Approximate values from a learned model for possibly hypothetical materials (not simulated directly)

Au$_5$MgNa$_3$S$_5$ (F$\bar{4}$3m, No. 216) was studied in ML-r²SCAN+rVV10, quasi-harmonic to first order, where its direction-averaged linear expansion coefficient α$_L$(300 K) computed with the r2SCAN functional equals 16 ×10⁻⁶ K⁻¹. Within ML-DFT (r2SCAN), Pt$_4$NiCu$_3$O$_8$ (Pmmm, No. 47) is found to have an orientation-averaged linear expansion coefficient α(300 K) of 5 ×10⁻⁶ K⁻¹. Within ML-r²SCAN, quasi-harmonic to first order, LuBO$_3$ (R$\bar{3}$c, No. 167) is found to have a direction-averaged linear expansion coefficient α$_L$(300 K) computed with the r2SCAN functional of 3 ×10⁻⁶ K⁻¹. Zn$_2$Cu$_5$Sc (P4/mmm, No. 123) was studied in ML-r²SCAN, quasi-harmonic to first order, where its direction-averaged linear expansion coefficient α$_L$(300 K) computed with the r2SCAN functional equals 17 ×10⁻⁶ K⁻¹. K$_2$TeO$_3$ (P$\bar{3}$, No. 147) was studied in ML-DFT (r2SCAN), where its orientation-averaged linear expansion coefficient α(300 K) equals 25 ×10⁻⁶ K⁻¹. Ti$_{10}$Hf$_4$N$_{15}$ (P4/n, No. 85) was studied in ML-r²SCAN, quasi-harmonic to first order, where its direction-averaged linear expansion coefficient α$_L$(300 K) computed with the r2SCAN functional equals 8 ×10⁻⁶ K⁻¹. ordered HgSe$_{0.4}$S$_{0.6}$ (Pccm, No. 49) was studied in ML-DFT (r2SCAN), where its orientation-averaged linear expansion coefficient α(300 K) equals 8 ×10⁻⁶ K⁻¹. Within ML-r²SCAN+rVV10, quasi-harmonic to first order, Th$_3$B$_2$C$_3$ (Cmmm, No. 65) is found to have a direction-averaged linear expansion coefficient α$_L$(300 K) computed with the r2SCAN functional of 6 ×10⁻⁶ K⁻¹. Within ML-DFT (r2SCAN), IrTa3O9 (Pbam) is found to have an orientation-averaged linear expansion coefficient α(300 K) of 3 ×10⁻⁶ K⁻¹. Within ML-DFT (r2SCAN), AlCaSi (P$\bar{6}$m2, No. 187) is found to have an orientation-averaged linear expansion coefficient α(300 K) of 15 ×10⁻⁶ K⁻¹. Au$_7$LaO$_{12}$ (Im$\bar{3}$, No. 204) was studied in ML-DFT (r2SCAN), where its orientation-averaged linear expansion coefficient α(300 K) equals 6 ×10⁻⁶ K⁻¹. V$_2$Sc$_2$Hf (I4/mmm, No. 139) was studied in ML-DFT (r2SCAN), where its orientation-averaged linear expansion coefficient α(300 K) equals 9 ×10⁻⁶ K⁻¹. C3GeMo3Ta (R32, no. 155) was studied in ML-r²SCAN, quasi-harmonic to first order, where its direction-averaged linear expansion coefficient α$_L$(300 K) computed with the r2SCAN functional equals 6 ×10⁻⁶ K⁻¹. Within ML-DFT (r2SCAN), MnU2N3 (Immm) is found to have an orientation-averaged linear expansion coefficient α(300 K) of 8 ×10⁻⁶ K⁻¹. Within ML-r²SCAN, quasi-harmonic to first order, MgSiP$_2$ (P2$_1$, No. 4) is found to have a direction-averaged linear expansion coefficient α$_L$(300 K) computed with the r2SCAN functional of 4 ×10⁻⁶ K⁻¹. Within ML-DFT (r2SCAN), Rh$_2$BaAs$_2$ (C2/c, No. 15) is found to have an orientation-averaged linear expansion coefficient α(300 K) of 10 ×10⁻⁶ K⁻¹. TiPtO$_4$ (P2/m, No. 10) was studied in ML-r²SCAN, quasi-harmonic to first order, where its direction-averaged linear expansion coefficient α$_L$(300 K) computed with the r2SCAN functional equals 5 ×10⁻⁶ K⁻¹. Within ML-r²SCAN+rVV10, quasi-harmonic to first order, BiCuBa (P6$_3$/mmc, No. 194) is found to have a direction-averaged linear expansion coefficient α$_L$(300 K) computed with the r2SCAN functional of 15 ×10⁻⁶ K⁻¹. Ru$_2$Mo$_3$CoAl$_3$ (P2/c, No. 13) was studied in ML-r²SCAN, quasi-harmonic to first order, where its direction-averaged linear expansion coefficient α$_L$(300 K) computed with the r2SCAN functional equals 7 ×10⁻⁶ K⁻¹. Within ML-r²SCAN, quasi-harmonic to first order, Ta$_4$SiN$_3$ (P6$_3$/mmc, No. 194) is found to have a direction-averaged linear expansion coefficient α$_L$(300 K) computed with the r2SCAN functional of 7 ×10⁻⁶ K⁻¹. Co5SiB2 (Pmc21) was studied in ML-r²SCAN, quasi-harmonic to first order, where its direction-averaged linear expansion coefficient α$_L$(300 K) computed with the r2SCAN functional equals 10 ×10⁻⁶ K⁻¹. NdV$_2$Si$_3$Mo$_2$Ru (P2/c, No. 13) was studied in ML-r²SCAN, quasi-harmonic to first order, where its direction-averaged linear expansion coefficient α$_L$(300 K) computed with the r2SCAN functional equals 7 ×10⁻⁶ K⁻¹. Pt$_4$Au (Ccce, No. 68) was studied in ML-DFT (r2SCAN), where its orientation-averaged linear expansion coefficient α(300 K) equals 11 ×10⁻⁶ K⁻¹. Within ML-DFT (r2SCAN), MgScC2 (Immm) is found to have an orientation-averaged linear expansion coefficient α(300 K) of 10 ×10⁻⁶ K⁻¹. AlZr$_2$N (P6$_3$/mmc, No. 194) was studied in ML-DFT (r2SCAN), where its orientation-averaged linear expansion coefficient α(300 K) equals 7 ×10⁻⁶ K⁻¹. Within ML-DFT (r2SCAN), Ga$_2$La (P6/mmm, No. 191) is found to have an orientation-averaged linear expansion coefficient α(300 K) of 12 ×10⁻⁶ K⁻¹. MoInO$_4$ (C2/m, No. 12) was studied in ML-r²SCAN, quasi-harmonic to first order, where its direction-averaged linear expansion coefficient α$_L$(300 K) computed with the r2SCAN functional equals 5 ×10⁻⁶ K⁻¹. Within ML-r²SCAN, quasi-harmonic to first order, Os$_6$CaSi$_4$ (P$\bar{6}$m2, No. 187) is found to have a direction-averaged linear expansion coefficient α$_L$(300 K) computed with the r2SCAN functional of 6 ×10⁻⁶ K⁻¹. Within ML-r²SCAN, quasi-harmonic to first order, AgCd$_2$Cu$_3$ (P6$_3$/mmc, No. 194) is found to have a direction-averaged linear expansion coefficient α$_L$(300 K) computed with the r2SCAN functional of 19 ×10⁻⁶ K⁻¹. Within ML-DFT (r2SCAN), NiFeGe$_2$ (Cmcm, No. 63) is found to have an orientation-averaged linear expansion coefficient α(300 K) of 14 ×10⁻⁶ K⁻¹. Within ML-r²SCAN, quasi-harmonic to first order, ZnNb$_4$B (P4/mcc, No. 124) is found to have a direction-averaged linear expansion coefficient α$_L$(300 K) computed with the r2SCAN functional of 7 ×10⁻⁶ K⁻¹. TiSc$_2$HfAs$_2$C$_2$ (I4/mmm, No. 139) was studied in ML-r²SCAN, quasi-harmonic to first order, where its direction-averaged linear expansion coefficient α$_L$(300 K) computed with the r2SCAN functional equals 9 ×10⁻⁶ K⁻¹.